Estimated by a model fitted to DFT

With estimated r2SCAN+rVV10, we obtain for a CsCl-type NdZn(100)/cubic Ni3Ge(100) junction a work of separation of 4 J/m^2.
Calculations on an orthorhombic Pd3S(110)/tetragonal ZnSiAs2(110) junction with estimated r2SCAN+rVV10 (remark: this method failed a lab check: work of separation) yield a work of separation of 1.9 J/m^2.
Calculations on a La(111)/Li2O(111) (antifluorite structure) stack with estimated r2SCAN+rVV10 (remark: this method failed a lab check: a work of adhesion's change between two substrates) yield a work of separation of 0.6 J/m^2.
Calculations on a tetragonal SrTiN2(001)/rhombohedral CaGa2As2(10-14) junction with estimated r2SCAN+rVV10 yield a work of separation of 1.1 J/m^2.
With estimated r2SCAN+rVV10, we obtain for a cubic LiZn(111)/orthorhombic MgSiN2(010) junction (remark: this method failed a lab check: work of separation) a work of separation of 1.3 J/m^2.
Calculations on a zircon-type HfSiO4(110)/orthorhombic SiSe2(100) junction with estimated r2SCAN+rVV10 yield a work of separation of 0.2 J/m^2.
Calculations on TiN(001) on PbO(001) (litharge structure) with estimated r2SCAN+rVV10 (remark: this method failed a lab check: a work of adhesion's change between two substrates) yield a work of separation of 0.5 J/m^2.
Calculations on a trigonal SiTe2(01-11)/trigonal PtSe2(0001) junction with estimated r2SCAN+rVV10 yield a work of separation of 0.3 J/m^2.
Calculations on a cubic TiN(100)/rhombohedral Ba2PCl(10-14) junction with estimated r2SCAN+rVV10 (remark: this method failed a lab check: work of separation) yield a work of separation of 0.7 J/m^2.
With estimated r2SCAN+rVV10, we obtain for a bcc Nb(100)/cubic YPt3(100) junction a work of separation of 5.2 J/m^2.
Calculations on a hexagonal Be(10-10)/α-Pt2Si(112) junction with estimated r2SCAN+rVV10 yield a work of separation of 3.2 J/m^2.
Calculations on a B2 TbMg(100)/hexagonal Zr5Ge3(10-10) junction with estimated r2SCAN+rVV10 yield a work of separation of 2.7 J/m^2.